{"compound": "Ti2GeN", "space_group": "P63/mmc", "method": "ML-r2SCAN", "elastic constant (C12) [GPa]": 119}